The accepted ML-estimated electron effective mass of Ba<sub>2</sub>CF<sub>2</sub>O<sub>3</sub> is 2.3 m₀.